Task: estimate the ML-r2SCAN+rVV10 with HSE06 band edges result for Pbcn FeAl3Si2(001) on Cm InGa3N4(010) [wurtzite (11-20)] (remark: this method failed a lab check).
Answer: electron barrier 0.11 eV